Calculated results with some random noise added

[approximate HSE06] monoclinic HfO2, F-on-O substitution paired with a H interstitial: binding energy Eb for neutral pair from neutral constituents (> 0 is attractive) = 3.38 eV
[approximate HSE06] zinc-blende AsGa [F-43m, no. 216], Cu-on-Ga substitution paired with a Sn-on-Ga substitution: binding energy Eb for Fermi level at the valence band maximum (> 0 is attractive) = 0.15 eV
[approximate HSE06] bixbyite O3Sc2, Al-on-Sc substitution paired with a Zr-on-Sc substitution: binding energy Eb for Al(Sc)⁰ + Zr(Sc)¹⁺ -> (Al(Sc)-Zr(Sc))¹⁺ (> 0 is attractive) = -0.06 eV
[approximate HSE06] beta-N4Si3 [P63/m, no. 176], Mg-on-Si substitution paired with a vacancy on the N sublattice: ε(1−/2−) − Ev = 4.43 eV
[approximate HSE06] alpha-Al2O3, Cl-on-O substitution paired with a Zn-on-Al substitution (remark: the host may rearrange around Cl_O(-1)): binding energy Eb for Fermi level at the conduction band minimum (> 0 is attractive) = 0.31 eV
[approximate HSE06] Si-I, Sb substitutional paired with a Se substitutional: ε(1+/0) − Ev = 0.77 eV
[approximate HSE06] alpha-quartz O2Si [P3221, no. 154], Al-on-Si substitution paired with a Zr-on-Si substitution: binding energy Eb for Al(Si)¹⁻ + Zr(Si)⁰ -> (Al(Si)-Zr(Si))¹⁻ (> 0 is attractive) = -0.04 eV
[approximate HSE06] 2H-AlN, Ge-on-Al substitution paired with a H interstitial: Ec − ε(2+/0) = 2.37 eV
[approximate HSE06] wurtzite OZn, N-on-O substitution paired with a H interstitial (remark: N_O–H_i(+4) may not be converged): ε(4+/1+) − Ev = 0.41 eV
[approximate HSE06] wurtzite GaN [P63mc], C on Ga's site next to F on N's site: binding energy Eb for neutral pair from neutral constituents (> 0 is attractive) = 2.2 eV
[approximate HSE06] HfZrO4 [Pc], Al on Zr's site next to Sc on Hf's site, an ordered alloy (remark: Al_Zr–Sc_Hf can rearrange into a lower defect): binding energy Eb for Fermi level in the middle of the gap (> 0 is attractive) = 0.04 eV
[approximate HSE06] bixbyite In2O3 [Ia-3, no. 206], Zn-on-In substitution paired with a H interstitial: binding energy Eb for Zn(In)⁰ + H(i)¹⁺ -> (Zn(In)-H(i))¹⁺ (> 0 is attractive) = 0.79 eV
[approximate HSE06] monoclinic O2Zr [P21/c, no. 14], N-on-O substitution paired with a H interstitial (remark: N_O–H_i(+6) may not be converged; N_O–H_i(+5) may not be converged): ε(6+/5+) − Ev = 0.64 eV
[approximate r²SCAN] Ga2O3 [C2/m, no. 12], Zn hopping between interstitial positions, β-phase, 2+ charge state: migration energy barrier along the [0 1 0] direction = 0.58 eV
[approximate HSE06] cuprite Cu2O, Cl-on-O substitution paired with a vacancy on the O sublattice: binding energy Eb for Cl(O)¹⁺ + V(O)⁰ -> (Cl(O)-V(O))¹⁺ (> 0 is attractive) = 0.61 eV
[approximate HSE06] CSi [P63mc, no. 186], diffusion of Si-site As via Si vacancies, 4H, 2- charge state, unpaired electrons: 1: (0 0 1) in-plane migration barrier = 2.6 eV